Machine-learning estimates for real and hypothetical materials.

Formula & Symmetry & Method & Maximum polar-mode LO frequency ωLO [cm^-1] \\
\hline
Y3PO3 & C2/m & ML-r2SCAN & 617 \\
BiY3Sc4O12 & Pm & ML-r2SCAN & 696 \\
Sr4Ca6Zn5As10 & Pmm2 & ML-r²SCAN and r²SCAN+rVV10 & 262 \\
Ba3CuNb2O9 (barium copper niobate) & P-3m1 & ML-r2SCAN & 760 \\
PdCl2 (palladium dichloride) & C2/c & ML-r²SCAN and r²SCAN+rVV10 & 352 \\
AcInO3 & Pnma & ML-PBEsol & 604 \\
CoOs2F12 & P-1 & ML-r²SCAN+U and HSE06 & 737 \\
K5Hf2F13 & C2/m & ML-r2SCAN & 560 \\
HgPtF6 & R-3 & ML-r2SCAN & 630 \\
La2Sc8In3Bi3O24 & Pm & ML-r2SCAN & 721 \\
Ag4TiSe4 & I-42m & ML-r²SCAN+rVV10 and r²SCAN & 325 \\
TeCdS2 & Pna21 & ML-r²SCAN and r²SCAN+rVV10 & 337 \\
CaAgP & P63/mmc & ML-r²SCAN and r²SCAN+rVV10 & 303 \\
Ba9Sc2Si6O24 & R-3 & ML-r2SCAN & 1038 \\
ErSeCl & Pmmn & ML-r²SCAN and r²SCAN+rVV10 & 284 \\
CsLuTe2 & P63/mmc & ML-r²SCAN and r²SCAN+rVV10 & 158 \\
CsMnP & Pbca & ML-r²SCAN+rVV10 and HSE06 & 320 \\
CdCl2 (cadmium(II) chloride) & R-3m & ML-r²SCAN+rVV10 and r²SCAN & 251 \\
KAl3Fe4F22 & Cm & ML-r²SCAN+U and HSE06 & 774 \\
Na8SnN4 & Fd-3m & ML-r²SCAN+rVV10 and r²SCAN & 559 \\
BaYb6Si7O24 & C2 & ML-r2SCAN & 1124 \\
LiBaPSe4 & Ama2 & ML-PBEsol+U & 455 \\
LiLa2Sc2C3N4F5 & Imm2 & ML-r2SCAN & 2108 \\
CuZnV2O7 & C2 & ML-r²SCAN and HSE06 & 1013 \\
KAsF6 (potassium hexafluoroarsenate) & R-3 & ML-r2SCAN & 747 \\
PrGaO3 & P1 & ML-r2SCAN & 707 \\
Sn2Sb2O7 & C2/m & ML-r2SCAN & 785 \\
Cu2SnSiS4 & I-42m & ML-r2SCAN & 523 \\
Bi2OS2 & P-1 & ML-r²SCAN and r²SCAN+rVV10 & 585 \\
Mn2GeSiS4 & Pmn21 & ML-r2SCAN & 524 \\
Ba4SbPO & I4mm & ML-r²SCAN and r²SCAN+rVV10 & 322 \\
olivine-type Mg2GeS4 & - & ML-r2SCAN & 451 \\